compound; theory; remark; mass density ρm [g/cm3]
ZrO₂–TeO₂ glass (89 mol% ZrO₂, 11 mol% TeO₂); ML-r2SCAN+rVV10; a learned potential made the glass; 5.50
In₀.₄₁Si₀.₃₈W₀.₂₁Ox glass; ML-r2SCAN+rVV10; a learned potential made the glass; 5.04